Note: every value here is a machine-learned estimate of the named method's result; none was calculated or measured. Some random noise has been added.

If ML-predicted r²SCAN is used for the interface between Ba(110) and Co2Si-structured Ni2Si(100) containing C at 5.8 atoms per nm² (remark: not checked against measurements), the resulting work of adhesion (energy per area to part the interface into relaxed surfaces, leaving the impurity where the energy is lower) is 1.3 J/m2.
Within ML-predicted r²SCAN, the relaxed work of adhesion for an interface holding O at an areal density of 6.5 nm^-2 between Au(111) and Mo-terminated CuAl2-structured Mo2B(001) (remark: not checked against measurements) comes to 0.7 J/m2.
ML-predicted r²SCAN relaxed work of separation (impurity left on the energetically preferred surface) for a layer of Au(111) on a substrate of orthorhombic perovskite-structured LaScO3(001) with 4.3 atoms of B per square nanometre sandwiched between them (remark: not checked against measurements): 1.1 J/m2.
Applied to a layer of Na(110) on a substrate of B-terminated rhombohedral MoB2-structured MoB2(0001) with 1.17 ML of B sandwiched between them (remark: this method has passed no lab check, and failed one on pairs that react), ML-predicted r2SCAN+rVV10 gives the relaxed interfacial work of separation as 1.76 J/m2.
Note that the ML-predicted r²SCAN relaxed film-substrate work of separation for Pt(111) in contact with O-terminated delafossite-structured PtCoO2(0001) across an interface containing 4.2 S atoms per square nanometre (remark: not checked against measurements) is 0.1 J/m2.
For the TiN(001)/anti-CdI2-structured Ta2C(01-11) junction incorporating 0.12 ML of S (remark: not checked against measurements), the interfacial work of separation (both surfaces relaxed, impurity retained by the one that binds it more strongly) expected from ML-predicted r²SCAN is 0.2 J/m2.
The ML-predicted r²SCAN functional places the work of separation after relaxation for a film of Cu(001) on B-terminated aluminium diboride-structured TiB2(0001) with Ti at a dose of 2.5e14 cm^-2 at the interface (remark: not checked against measurements) at 3.26 J/m2.
Property: relaxed interfacial work of separation; system: Sr-terminated orthorhombic perovskite-structured SrSnO3(010) coated with Pd(001), with 10.7 atoms of N per square nanometre at the boundary (remark: not checked against measurements); ML-predicted r²SCAN value: 0.2 J/m2.
According to ML-predicted r²SCAN, the relaxed work of separation for the Al(001)/TiSi2(001) (C49 type) boundary decorated with B impurities at 9.5e14 cm⁻² (remark: not checked against measurements) equals 1.9 J/m2.
With exchange and correlation described by ML-predicted r2SCAN+rVV10, the relaxed work of adhesion for the Ir(111)/ruthenium diboride-structured OsB2(210) junction incorporating 10.0 O atoms per square nanometre (remark: this method has passed no lab check, and failed one on pairs that react) is about 1.1 J/m2.
The table lists the ML-predicted r2SCAN+rVV10 relaxed separation energy per unit area for Ru(0001) on B-terminated aluminium diboride-structured ScB2(11-21) with Cl at 1/3 monolayer coverage where the two meet (remark: this method has passed no lab check, and failed one on pairs that react) as about 1.09 J/m2.
When In(101) bonded to rock salt-structured SrO(001) with Ti at 11.8 atoms per nm² in between (remark: this method failed a lab check: a work of adhesion's change between two substrates) is treated with ML-predicted r2SCAN+rVV10, the work of separation after relaxation is 1.61 J/m2.
In this work, the impurity-modified work of separation for Sr(111)/CuAl2-structured W2B(101) with Cl at 4.1 atoms per nm² between film and substrate (remark: not checked against measurements) at the ML-predicted r²SCAN level is 1.64 J/m2.
ML-predicted r²SCAN puts the impurity-modified work of separation for Cr(110) bonded to B-type pentoxide-structured Ta2O5(111) with 1.0e15 F atoms per square centimetre in between (remark: not checked against measurements) at 0.36 J/m2.
System: an overlayer of CuZn(110) on FeSi-structured CoSi(110) with F at a coverage of 0.61 ML at the buried interface (remark: not checked against measurements); functional: ML-predicted r²SCAN; relaxed interfacial work of separation: 0.24 J/m2.
For the relaxed work of adhesion of the interface between Bi(0001) and N-terminated TaN(10-12) (tungsten carbide type) containing S impurities at 1.3e15 cm⁻² (remark: this method has passed no lab check, and failed one on pairs that react), ML-predicted r2SCAN+rVV10 yields 0.4 J/m2.
